ML estimates for known or invented materials (not simulated directly).

compound  theory  remark  static dielectric constant
glassy yttrium hafnium oxynitride (Y$_{0.61}$Hf$_{0.39}$O$_{0.552}$N$_{0.762}$)  ML-r2SCAN  a learned potential made the glass  22.1